Surrogate-model predictions

Formula, Method, Remark, Work of separation [J/m²]
P-3m1 ZrSe2(0001) on Fm-3m SnTe(100), ML-predicted r2SCAN+rVV10, -, 0.37
cubic Ca(100)/body-centered cubic W(111), ML-predicted r2SCAN+rVV10, -, 2.51
orthorhombic Ru5Si3(110)/hexagonal LaZn5(10-10), ML-predicted r2SCAN+rVV10, -, 3.61
hexagonal GaN(10-10)/tetragonal Ba4Sb2O(001), ML-predicted r2SCAN+rVV10, -, 1.52
Pm-3m TbZn(111) on I4/mcm Hf2Si(101), ML-predicted r2SCAN+rVV10, -, 2.85
tetragonal Sr2Nb5O9(001)/orthorhombic SrCaGe(001), ML-predicted r2SCAN+rVV10, this method failed a lab check: work of separation, 1.53
tetragonal MoO2(100)/tetragonal Ta2Se(001), ML-predicted r2SCAN+rVV10, -, 0.45
rhombohedral Ni3Se2(10-11)/3C-Ag(100), ML-predicted r2SCAN+rVV10, -, 1.34
P63/mmc Re(0001) on P21/c La2SiO5(10-1), ML-predicted r2SCAN+rVV10, this method failed a lab check: work of separation, 1.32
I4/mmm Gd2BiO2(001) on Pnma Ca2GeO4(010), ML-predicted r2SCAN+rVV10, this method failed a lab check: work of separation, 1.91
cubic ScPd3(111)/B2 NdHg(111), ML-predicted r2SCAN+rVV10, -, 2.8
Fd-3m LaRh2(110) on Fm-3m GeTe(110), ML-predicted r2SCAN+rVV10, this method failed a lab check: work of separation, 2.48